Surrogate-model predictions

{"compound": "WC(10-11) (P-6m2)/Fe2B(101) (I4/mcm)", "method": "surrogate r²SCAN+rVV10", "separation work [J/m^2]": 4.15}
{"compound": "ZrH2(101) (I4/mmm)/HfSi2(001) (Cmcm)", "method": "surrogate r²SCAN+rVV10", "separation work [J/m^2]": 2.15}